Estimates for ideal, clean interfaces

[ML-estimated r2SCAN+rVV10] film of lithium(110) (Im-3m) on CaCd2P2(10-11) (P-3m1) (remark: this method failed a lab check: work of separation): work of separation = 1.2 J/m²
[ML-estimated r2SCAN+rVV10] film of selenium(10-10) (P3121) on aluminum arsenide (110) (F-43m): work of separation = 0.6 J/m²
[ML-estimated r2SCAN+rVV10] film of Rb2PtC2(10-10) (P-3m1) on Ba3GeO(010) (Pnma): work of separation = 0.6 J/m²
[ML-estimated r2SCAN+rVV10] film of tantalum dioxide (100) (P42/mnm) on aluminum tantalate (010) (Pbcn) (remark: this method failed a lab check: work of separation): work of separation = 1.7 J/m²
[ML-estimated r2SCAN+rVV10] Cmcm HfGe2(021) on P-6m2 WC(10-10): work of separation = 2.6 J/m²
[ML-estimated r2SCAN+rVV10] Cmcm NbB(001) on P-3m1 Sc2C(0001): work of separation = 3 J/m²
[ML-estimated r2SCAN+rVV10] antimony(0001)/lanthanum indate (100) (orthorhombic perovskite structure) (remark: this method failed a lab check: a work of adhesion's change between two substrates): work of separation = 0.5 J/m²
[ML-estimated r2SCAN+rVV10] Pm-3m TiRu(110) on Im-3m Mo(110): work of separation = 6 J/m²
[ML-estimated r2SCAN+rVV10] lead(001)/hafnium carbide (001) (rock salt structure) (remark: this method has passed no lab check, and failed one on pairs that react): work of separation = 1 J/m²
[ML-estimated r2SCAN+rVV10] film of sodium(110) (Im-3m) on molybdenum dioxide (001) (P42/mnm): work of separation = 1.3 J/m²
[ML-estimated r2SCAN+rVV10] film of niobium tetratelluride (100) (P4/mcc) on RuAl2(111) (Fddd) (remark: this method failed a lab check: work of separation): work of separation = 1.2 J/m²
[ML-estimated r2SCAN+rVV10] film of CuBSe2(101) (I-42d) on iron diarsenide (010) (Pnnm): work of separation = 0.8 J/m²
[ML-estimated r2SCAN+rVV10] film of nickel disilicide (110) (Fm-3m) on palladium diantimonide (110) (Pa-3): work of separation = 1.9 J/m²
[ML-estimated r2SCAN+rVV10] Pm-3m CoAl(110) on Fm-3m Co2FeAl(111): work of separation = 3.8 J/m²
[ML-estimated r2SCAN+rVV10] P63/mmc MoS2(0001) on I4/mmm SnF4(001): work of separation = 0.2 J/m²
[ML-estimated r2SCAN+rVV10] Cmcm Hf3AlN(001) on Im-3m Na(100): work of separation = 1.1 J/m²